Estimated by a model fitted to DFT

Crystal & Functional & Remark & Work of separation [J/m²] \\
\hline
rhombohedral YI3(0001) on a cubic ZrO2(111) substrate & ML-estimated r2SCAN+rVV10 & - & 0.31 \\
orthorhombic FeSe2(010) on an orthorhombic Si2N2O(110) substrate & ML-estimated r2SCAN+rVV10 & - & 1 \\
cubic CdSe(100) on a brownmillerite Ba2In2O5(100) substrate & ML-estimated r2SCAN+rVV10 & - & 2.28 \\
I-42d SiO2(110) on Pm-3m RbCaF3(100) & ML-estimated r2SCAN+rVV10 & - & 1.36 \\
AlB2-type ThNi2(10-10) on a cubic Ba3SnO(110) substrate & ML-estimated r2SCAN+rVV10 & - & 1.55 \\
Fm-3m PbTe(100) on Fm-3m RbF(100) & ML-estimated r2SCAN+rVV10 & - & 0.26 \\
cubic MgAg(111) on a cubic Ge(100) substrate & ML-estimated r2SCAN+rVV10 & this method failed a lab check: work of separation & 1.72 \\
cubic HoTe(100) on a ferroelectric orthorhombic HfO2(110) substrate & ML-estimated r2SCAN+rVV10 & this method failed a lab check: work of separation & 1.28 \\
hexagonal Sc5Ge3(10-10) on an orthorhombic BiTi8O7(010) substrate & ML-estimated r2SCAN+rVV10 & - & 2.37 \\
R-3m PdCoO2(0001) on I41/amd LuPO4(110) & ML-estimated r2SCAN+rVV10 & this method failed a lab check: work of separation & 1.66 \\
bcc Mo(100) on a cubic Nb3Pt(100) substrate & ML-estimated r2SCAN+rVV10 & - & 4.91 \\
hexagonal Nb2AlC(0001) on a hexagonal Be(10-11) substrate & ML-estimated r2SCAN+rVV10 & - & 4.57 \\
Ni(001) in contact with Si2N2O(010) (sinoite structure) & ML-estimated r2SCAN+rVV10 & this method failed its lab check & 2.63 \\
cubic VH2(111) on a cubic LuRh2(110) substrate & ML-estimated r2SCAN+rVV10 & - & 3.06 \\
cubic HfRu(110) on an antifluorite K2Te(110) substrate & ML-estimated r2SCAN+rVV10 & this method failed a lab check: work of separation & 1.02 \\
δ-NbN(100) on a tetragonal Ti5Se4(110) substrate & ML-estimated r2SCAN+rVV10 & - & 1.17 \\
half-Heusler ZrCoBi(110) on a monoclinic Cu2SiSe3(010) substrate & ML-estimated r2SCAN+rVV10 & - & 1.7 \\
Pm-3m Ti3AlN(100) on Pn-3m Ag2O(100) & ML-estimated r2SCAN+rVV10 & this method failed a lab check: work of separation & 4.44 \\
bcc Na(110) on a cubic Mo3Si(110) substrate & ML-estimated r2SCAN+rVV10 & - & 1.51 \\
P63/mmc Nb2GaC(0001) on R-3m MoB2(10-14) & ML-estimated r2SCAN+rVV10 & - & 5.06 \\
fcc Ag(111) on a tetragonal Zr2Ni(211) substrate & ML-estimated r2SCAN+rVV10 & - & 2.75 \\
tetragonal Nb3Si(100) on a rhombohedral Fe2O3(01-12) substrate & ML-estimated r2SCAN+rVV10 & this method failed a lab check: work of separation & 2.62 \\
α-BiTaO4(110) on an α-BiNbO4(110) substrate & ML-estimated r2SCAN+rVV10 & - & 1.82 \\
cubic Rb2PtCl6(110) on a half-Heusler VFeSb(110) substrate & ML-estimated r2SCAN+rVV10 & - & 1.51 \\
fcc Au(111) on an antiperovskite Ti3InN(111) substrate & ML-estimated r2SCAN+rVV10 & - & 3.6 \\
tetragonal RbN3(100) on a β-Zr2N2S(0001) substrate & ML-estimated r2SCAN+rVV10 & - & 0.53 \\
orthorhombic Pd7Se4(110) on a hexagonal YGa2(10-11) substrate & ML-estimated r2SCAN+rVV10 & - & 2.55 \\
orthorhombic BiInO3(100) on a cubic Li2S(110) substrate & ML-estimated r2SCAN+rVV10 & - & 1.18 \\
V(110) in contact with Sr-terminated SrHfO3(010) (orthorhombic perovskite structure) & ML-estimated r2SCAN+rVV10 & this method failed a lab check: a work of adhesion's change between two substrates & 1.47 \\
orthorhombic Bi2TeO6(010) on a hexagonal ZnO(11-20) substrate & ML-estimated r2SCAN+rVV10 & - & 2.22 \\
cubic RuAl(100) on a bcc Li(110) substrate & ML-estimated r2SCAN+rVV10 & - & 3.16 \\
rhombohedral Ge4As2Te7(0001) on a trigonal HfS2(0001) substrate & ML-estimated r2SCAN+rVV10 & - & 0.26 \\